Surrogate-model predictions

According to estimated hybrid DFT (HSE06), a defect pair of Ga substituting for La and As substituting for La (Ga_La–As_La) in A-type lanthanum oxide has a binding energy Eb (positive = bound) for As_La•• + Ga_La• ⇌ (As_La-Ga_La)••• of 0.32 eV.
At the ML-hybrid DFT (HSE06) level, a defect pair of Zr on a lattice site and Cd on a lattice site (Zr_Ge–Cd_Ge) in diamond-cubic germanium (Fd-3m) shows a binding energy Eb (positive = bound) for Cd_Ge′′ + Zr_Ge× + 2 h⁺ ⇌ (Cd_Ge-Zr_Ge)× of 0.44 eV.
At the surrogate hybrid DFT (HSE06) level, a defect pair of B substituting for C and Al substituting for C (B_C–Al_C) in 3C-silicon carbide (F-43m) shows a binding energy Eb (positive = bound) for Al_C• + B_C′ ⇌ (Al_C-B_C)× of 1.13 eV.
According to ML-predicted hybrid DFT (HSE06), a defect pair of W substituting for Zr and Ge substituting for Zr (W_Zr–Ge_Zr) in m-zirconia has a binding energy Eb (positive = bound) for Ge_Zr• + W_Zr•• ⇌ (Ge_Zr-W_Zr)••• of 0.04 eV.